ML estimates for known or invented materials (not calculations)

SrCuYTe3 in P21/m, #11; ML-r²SCAN+rVV10 shifted to the HSE06 gap; refractive index at 589 nm: 3.2
CuAl2Hf2N5 in R-3m, #166; ML-DFT-r2SCAN; electron mass (in the ab plane): 0.5 m_e
TiNb14Pt in Cmmm, #65; ML-r²SCAN+rVV10; longitudinal sound speed: 5.1 km/s
KNa2As3Se3S6 in Immm, #71; ML-r²SCAN+rVV10 shifted to the HSE06 gap; birefringence at long wavelengths: 0.21
Sr6(BP4O16)(PO4) in I-4c2; ML-DFT-r2SCAN; zero point energy: 87 meV/atom
lanthanum dialuminide in Fd-3m, #227; ML-DFT-r2SCAN; bulk over shear modulus: 1.5
BiAl2SbO6 in P4/m; ML-r²SCAN+U; vibrational free energy (100 K): 71 meV/atom
K3YBi2S6 in C2/m, #12; ML-r²SCAN shifted to the HSE06 gap + spin-orbit coupling; refractive index at 589 nm: 3.0
Ca2BeN2 in I4/mmm, #139; ML-DFT-r2SCAN; mean longitudinal polar phonon: 60 meV
Li2SiS3 in Cmc21, #36; ML-DFT-HSE06; reflectance below the gap: 0.11
magnesium orthostannate in Pnma, #62; ML-DFT-r2SCAN; mean phonon frequency: 373 cm-1
Eu2AgBi6 in C2/m, #12; ML-r²SCAN+rVV10; resistivity times mean free path along worst axis: 43 ×10⁻¹⁶ Ω m²
ErAl2Ga in P4/mmm, #123; ML-DFT-r2SCAN; cohesive energy: 4.0 eV/atom
HgBeS2 in Pna21, #33; ML-r²SCAN+rVV10; vibrational free energy (200 K): 28 meV/atom
LuPtSb in F-43m, #216; ML-DFT-r2SCAN; largest shear d: 5 pC/N
BaCaZnS3 in Cmcm, #63; ML-r²SCAN+rVV10 shifted to the HSE06 gap; refractive index at long wavelengths: 2.2